Machine-learning estimates, not calculations

[estimated r²SCAN+rVV10] P-3m1 CaCd2As2(0001) on R-3m Sb2Te2Se(0001): work of separation = 0.5 J/m²
[estimated r²SCAN+rVV10] Pt (110)/MnSb (10-11) junction: work of separation = 3.7 J/m²
[estimated r²SCAN+rVV10] NbB2 (10-11)/CuAu (101) junction: work of separation = 2.5 J/m²
[estimated r²SCAN+rVV10] CoGa (110)/PdAs2 (110) junction: work of separation = 2 J/m²
[estimated r²SCAN+rVV10] P63/mmc Co(10-10) on P6/mmm YSi2(11-20): work of separation = 3.2 J/m²
[estimated r²SCAN+rVV10] P212121 Rb2S5(001) on Pnma Ca3SiO(001): work of separation = 1.9 J/m²
[estimated r²SCAN+rVV10] AgGaS2 (101)/AlInP2 (100) [zincblende (110)] junction: work of separation = 0.9 J/m²
[estimated r²SCAN+rVV10] hexagonal Co (0001)/SrGa4 (103) junction: work of separation = 2.8 J/m²
[estimated r²SCAN+rVV10] ScNbO4 (010)/SiO2 (001) (P4_12_12) junction: work of separation = 2.8 J/m²
[estimated r²SCAN+rVV10] Nb (110) deposited on N-ended TaN (0001) (tungsten carbide type) (remark: this method has passed no lab check, and failed one on pairs that react): work of separation = 6.2 J/m²
[estimated r²SCAN+rVV10] Im-3m Fe(100) on P63/mmc Be(10-11): work of separation = 4.1 J/m²
[estimated r²SCAN+rVV10] TiRu (111)/TiW (111) [bcc (111)] junction: work of separation = 6.9 J/m²
[estimated r²SCAN+rVV10] SrPd5 (0001)/Li2CN2 (101) junction (remark: this method failed a lab check: work of separation): work of separation = 0.9 J/m²
[estimated r²SCAN+rVV10] I4/mmm HfH2(112) on I41/amd Sn(110): work of separation = 1.8 J/m²
[estimated r²SCAN+rVV10] In (001)/BaI2 (100) junction (remark: this method failed a lab check: work of separation): work of separation = 0.2 J/m²
[estimated r²SCAN+rVV10] LaZn (111)/Pd (100) junction: work of separation = 3.9 J/m²